Neural-network predictions for materials that may not exist (not calculations).

ML-DFT-r2SCAN gives BaGeO2(OH)2 (Cc) (remark: without LO-TO splitting) a top zone-centre optical mode of 3228 cm⁻¹. ML-DFT-r2SCAN predicts that SrV2SnBi2O11 (C2/m) (remark: without LO-TO splitting) has a top zone-centre optical mode of 917 cm⁻¹. ML-DFT-r2SCAN gives ScAl2N3 (Cmc21) (remark: without LO-TO splitting) a top zone-centre optical mode of 769 cm⁻¹. ML-DFT-r2SCAN gives Sc5Se4S (I4/m) (remark: without LO-TO splitting) a top zone-centre optical mode of 317 cm⁻¹.